Compound  Space group  Method  A^U
Co$_3$Ge$_3$Au  R3, no. 146  ML-r²SCAN  0.234
InBiAlS$_3$  Cmcm, no. 63  ML-r²SCAN  5.9
CoBe$_4$Sc$_5$Si$_5$  P$\bar{6}$m2, no. 187  ML-r²SCAN  0.162
CuZrScSi$_4$  Cmcm, no. 63  ML-r²SCAN  0.242
Zr$_2$RbN$_3$  Imm2, no. 44  ML-r²SCAN  2.41
MnTi$_8$  I4/mmm, no. 139  ML-r²SCAN  2.64
C$_{28}$H$_{28}$RhN$_2$O$_{12}$  P$\bar{1}$, no. 2  ML-r2SCAN+rVV10  5.7
MgScCo2Sn3Pt7  Pbcm  ML-r²SCAN  0.36
W8Ge  R-3  ML-r²SCAN  0.094
Ru$_2$CoRh  Fm$\bar{3}$m, no. 225  ML-r²SCAN  0.53
Al$_3$IrMo$_2$  P6$_3$/mmc, no. 194  ML-r²SCAN  0.050
Fe$_7$Cr$_3$AlTa$_3$  P6$_3$/mmc, no. 194  ML-r²SCAN  0.098